Estimates, from a fitted model

For each compound: ML-estimated polycrystalline shear modulus [GPa]; ML-estimated indentation hardness [GPa]; ML-estimated bulk modulus [GPa]; ML-estimated temperature of fusion [K]; ML-estimated volume per atom [Å³]
Pt3Si4 | 62 10 184 1415 15.59
Eu0.45Ba0.55Cd2As2 | 28.6 2.5 48.9 1333 26.2
Co3GeC2 | 98 8 210 1391 9.81
In2O6SnZn | 65 8 171 1821 12.04
Ni3.0096Co0.0304Al0.88Ta0.08 | 83 3.7 184 1550 11.43
La1.6Sm0.4O2C3 | 39.1 6.6 97 1821 15.45
Si4N | 63 11 94 1372 16.37
Cd6O | 19.0 1.5 59 677 20.0
FeCe2B10 | 140 25 190 2479 10.06
Ti3GaCN | 129 4.4 198 2283 12.12
SnCu2GeSe4 | 21.6 2.3 49.2 864 23.4
In0.8Co5.52Pd0.8V0.88 | 76 4.1 175 1389 12.45
K2Cd2BF9 | 14.6 1.5 40.1 891 14.58
Al3La2Cr4C3 | 78 8.0 118 1776 14.72
Cd2Ge | 25.9 2.1 59 711 22.7